Rough figures, taken from calculations and perturbed at random.

This section concerns silicon contacted by amorphous Ti₀.₅₀Si₀.₅₀ (sample 2) with Al in place of Si at site 1 of plane 3 (4 neighboring Si atoms), whose shift of the electron barrier in approximate HSE06 + SOC is about 0.40 eV.
The approximate HSE06 + SOC value of the shift of the electron barrier for wide sample 3 of the a-Ti₀.₅₀(Si,Ge)0.50/Si₀.₅Ge₀.₅ contact stack with P in place of Ge in the film (site 20, coordination shell of 7 Ti and 1 Si) is about -0.02 eV.
With the approximate HSE06 (VASP, unrelaxed) functional, the shift of the electron barrier for the Al-for-Ge substitution at plane 5, site 3 (1 Ge + 3 Si coordination) in a-Ti₀.₃₃(Si,Ge)0.67-on-Si₀.₅Ge₀.₅ contact sample 4 works out to about 1.10 eV.
Density functional theory with approximate r²SCAN (VASP, relaxed) puts the shift of the electron barrier for the amorphous Ti₀.₅₀(Si,Ge)0.50 contact to Si₀.₅Ge₀.₅ with Si replaced by Se at film site 4 (neighbouring atoms 4 Ti, 1 Ge and 1 Si, wide sample 1) at about -0.06 eV.
For the B-doped a-Ti₀.₅₀(Si,Ge)0.50/Si₀.₅Ge₀.₅ interface (sample 18, dopant on Si site 1 of the film, next to 1 Ti, 3 Ge and 1 Si), approximate HSE06 + SOC gives the shift of the electron barrier as 0.1 eV.
The shift of the electron barrier obtained with approximate r²SCAN (VASP, relaxed) for S substituting for Si at site 9 (6 Ti and 2 Ge neighbors) in the film of an amorphous Ti₀.₅₀(Si,Ge)0.50 contact to Si₀.₅Ge₀.₅ (wide sample 4) is -0.09 eV.
If approximate HSE06 + SOC is used for the S-on-Si substitution with 2 Ti, 2 Ge and 1 Si neighbours at the a-Ti₀.₅₀(Si,Ge)0.50-on-Si₀.₅Ge₀.₅ contact (layer 1, site 1, sample 10), the resulting shift of the electron barrier is about -0.03 eV.
Q: What is the approximate r²SCAN (VASP, relaxed) shift of the electron barrier for P for Ge in plane 2 (site 2, with 4 Ge as neighbours) at a contact of amorphous Ti0.50Ge0.50 on Ge, sample 1? A: about -0.2 eV.
In approximate HSE06 + SOC, the shift of the electron barrier associated with the arsenic dopant replacing silicon at film site 2, next to 2 Ti and 4 Si atoms, in sample 8 of an amorphous Ti₀.₅₀Si₀.₅₀ contact to silicon is about 0.0 eV.
The approximate HSE06 + SOC number for the shift of the electron barrier of Se for Si in plane 1 (site 1, with 2 Ge and 2 Si as neighbours) at a contact of amorphous Ti0.50(Si,Ge)0.50 on Si0.5Ge0.5, sample 11 is about -0.24 eV.
Based on approximate r²SCAN (VASP, relaxed, force limit: 0.01), the shift of the electron barrier for the gallium dopant replacing silicon at film site 1, next to 4 Ti and 3 Si atoms, in sample 3 of an amorphous Ti₀.₅₀Si₀.₅₀ contact to silicon is estimated at 0.0 eV.
For the shift of the electron barrier of silicon contacted by amorphous Ti₀.₅₀Si₀.₅₀ (sample 2) with Ga in place of Si at site 1 of plane 5 (4 neighboring Si atoms), approximate r²SCAN (VASP, relaxed) yields 0.6 eV.
In approximate r²SCAN (Ansatz, unrelaxed, k points: 4, spin orbit: False), the shift of the electron barrier associated with the B dopant occupying Si site 2 in plane 1 of an amorphous Hf₀.₅₀Si₀.₅₀ contact to Si (1 Hf and 3 Si nearest neighbors, sample 4) is 0.1 eV.
Using approximate HSE06 + SOC, we find that the shift of the electron barrier for germanium contacted by amorphous Ti₀.₅₀Ge₀.₅₀ (sample 4) with In in place of Ge at site 3 of plane 1 (4 neighboring Ge atoms) is about 0.0 eV.
